Rough figures, taken from calculations and perturbed at random.

For a system consisting of the calcium–gallium complex (Ca_{Zr}–Ga_{Zr}) in baddeleyite (zirconium oxide) (remark: the host may rearrange around Ca_Zr–Ga_Zr(0); the host may rearrange around Ca_Zr(0)), the approximate HSE06 pairing energy (neutral pair from neutral constituents, > 0 is attractive) is 1.3 eV.
We consider the oxygen–vacancy complex (O_{S}–V_{W}) in tungstenite (tungsten disulphide) (P6_3/mmc, No. 194), for which the approximate HSE06 pairing energy (neutral pair from neutral constituents, > 0 is attractive) is 0.01 eV.
The approximate HSE06 functional places the pairing energy (neutral pair from neutral constituents, > 0 is attractive) for the hafnium–vacancy complex (Hf_{Y}–V_{O}) in cubic yttrium(III) oxide at 0.19 eV.
This section concerns the sulfur–vacancy complex (S_{O}–V_{Ga}) in beta-gallia (C2/m, No. 12) (remark: S_O–v_Ga can rearrange into a lower defect; v_Ga can rearrange into a lower defect), whose pairing energy (neutral pair from neutral constituents, > 0 is attractive) in approximate HSE06 is about 4.58 eV.
System: the carbon–hydrogen complex (C_{P}–H_{i}) in zincblende indium(III) phosphide; functional: approximate HSE06; pairing energy (neutral pair from neutral constituents, > 0 is attractive): about 2.54 eV.
In this work, the pairing energy (neutral pair from neutral constituents, > 0 is attractive) for the nitrogen–hydrogen complex (N_{Se}–H_{i}) in zincblende zinc(II) selenide (F-43m, No. 216) at the approximate HSE06 level is 4.1 eV.
We report the approximate HSE06 pairing energy (neutral pair from neutral constituents, > 0 is attractive) for N on O's site next to interstitial H in rutile GeO2 (P42/mnm) as 2.93 eV.
For the carbon–nitrogen complex (C_{O}–N_{O}) in α-quartz silicon dioxide, approximate HSE06 gives the pairing energy (neutral pair from neutral constituents, > 0 is attractive) as 2.4 eV.
